ML-RPBE predicts that the (10$\bar{1}$1) surface plane of HoMg$_3$GaSb$_2$Pt$_4$ (P6/mmm) has a *CO adsorption energy ΔE from RPBE of -0.9 eV.
ML-r2SCAN+rVV10 gives amorphous Y64Zr26La10 oxide (remark: a learned potential made the glass) a density (d) of 5.3 g cm⁻³.
ML-r²SCAN predicts that Cs$_6$Zn$_4$Si$_3$Ag (P$\bar{3}$m1) has a modulus of elasticity in shear of 9 GPa.
ML-r2SCAN+rVV10 gives an isolated Se solute atom in Sb (R$\bar{3}$m) an impurity solution energy relative to its pure element of -0.1 eV.
ML-r2SCAN+rVV10 with HSE06 band edges predicts that P63/mmc Ta4AlC3(0001) on Fm-3m SrF2(111) (remark: this method failed a lab check) has a Schottky barrier Φ$_n$ of 2.2 eV.
ML-r2SCAN on a learned potential's paths gives oxygen vacancy hopping in ZrLa$_2$O$_5$ (R$\bar{3}$) (ion charge: -2, path: the easiest) a barrier height for migration of 0.6 eV.
ML-r2SCAN+rVV10 predicts that C$_{13}$H$_{16}$N$_2$O$_3$ (P$\bar{1}$) has a hole effective mass of 9 mₑ.
ML-r2SCAN+rVV10 predicts that BAs(110) covered by NaScO$_2$(0001) (remark: this method failed a lab check) has an ideal work of separation (W$_{sep}$) of 0.4 J/m^2.
ML-r²SCAN gives Zn$_2$Nb$_3$N (C2) a bulk modulus of 197 GPa.
ML-r²SCAN predicts that Zn$_4$CuMg$_5$ (P4/mmm) has a heat of formation of -0.1 eV/atom.
ML-r2SCAN+rVV10 gives the interface between NiAl(110) and CaF$_2$(110) (fluorite structure) (remark: this method failed a lab check) a separation work of 0.6 J/m^2.
ML-r2SCAN+rVV10 gives amorphous Ge48Nb47Ti5 oxide (remark: a learned potential made the glass) a Young's modulus (Y) of 56 GPa.
ML-r²SCAN predicts that the (0 1 1) surface plane of Ca$_{12}$Sr$_{18}$Si$_5$Ge$_{10}$ (Pm) (from the bulk band edges) has an ionization potential of 2.8 eV.
ML-HSE06+SOC predicts that the interface of Si$_{0.09375}$Ge$_{0.90625}$ with Al$_{0.3125}$Ga$_{0.6875}$As, strained to Ge (001) (remark: this method failed a lab check) has a conduction band offset ΔE$_c$ (positive if lower in Si$_{0.09375}$Ge$_{0.90625}$) of 0.2 eV.
ML-r²SCAN predicts that HfZrMg (I4mm) has an estimated band gap of 0.0 eV.
ML-r2SCAN with HSE06 band edges gives the H$_\text{i}$ defect in B$_4$O (Cm) (at the allowed chemical potentials that minimize its formation energy) (remark: further charges may be stable) a formation energy (E$_F$ = E$_g$/2) of 2.2 eV.
ML-r2SCAN+rVV10 gives amorphous Ta74Bi21Si5 oxide (remark: a learned potential made the glass) an energy of formation ΔE$_f$ of -2.8 eV/atom.
ML-r²SCAN gives the (3 0 1) surface plane of TcCoSc (Imma) a surface energy γ of 2.3 J/m^2.
an ML model of the study of adsorption in HSE06+D4 (starting from r2SCAN's structures) gives the (110) surface of ZnW2O6 (Pmn21) an adsorption energy of hydrogen from HSE06 with the D4 dispersion correction of -0.3 eV.
ML-HSE06 gives Sn$_2$PdAgF$_{11}$ (C2/m) an estimated band gap of 2.7 eV.
ML-r2SCAN+rVV10 gives the neutral V$_\text{O}$ defect in SnMgTeO$_6$ (P6$_2$22) (μ_O at the O-rich limit) a formation energy E$_f$ of 3.0 eV.
ML-r2SCAN with HSE06 band edges predicts that N on Te's site in Cu2Al2TeS3 (C2) (in the growth that favours it most) (remark: further charges may be stable) has a formation energy (E$_F$ = E$_g$/2) of 1.9 eV.
ML-r2SCAN, from the Fermi surface predicts that AlPaGe (Pnma) has an average Drude plasma frequency of 1.8 eV.
ML-HSE06 gives V$_3$LuRaO$_{10}$ (P$\bar{6}$2c) an estimated band gap of 4.6 eV.
ML-r2SCAN+U gives VAg$_3$Gd$_2$F$_{12}$ (C2/m) an effective mass of electrons of 9 mₑ.
ML-r²SCAN gives the (1 1 1) surface plane of Nb$_3$ScN$_4$ (Pm$\bar{3}$m) a work function φ of 3.7 eV.
ML-r2SCAN with HSE06's shift predicts that amorphous Zr96Sr4 oxide (remark: a learned potential made the glass; this method failed a lab check) has an estimated E$_{Tauc}$ of 5.1 eV.
ML-r2SCAN+rVV10 with HSE06 band edges gives TlBr(110) grown on Rb$_3$AuO(110) a valence band offset ΔE$_v$ (positive if lower in Rb$_3$AuO) of -1.5 eV.
ML-r2SCAN+rVV10 predicts that ScCsPo$_2$ (P6$_3$/mmc) has an effective mass of electrons of 0.7 mₑ.
ML-r²SCAN predicts that Mg9Ta2Fe3I4O18 (P4mm) has a plasma frequency of 1.4 eV.
ML-PBEsol predicts that AlEr (Pm$\bar{3}$m) has a room-temperature resistivity of 20 μΩ·cm.
ML-r²SCAN gives PtIr$_9$Ni$_3$Cu$_2$Ca (Cmcm) a heat of formation of -0.1 eV/atom.